Surrogate-model predictions for known or invented materials

compound	method	remark	electron barrier [eV]
amorphous BaSiO3 on Si	ML-r²SCAN with hybrid band edges	a learned potential made the glass; this method failed a lab check	1.97
a-La0.6Be0.4O0.79N0.34 on a 4H-SiC substrate	ML-r²SCAN with hybrid band edges	a learned potential made the glass; this method failed a lab check	-0.06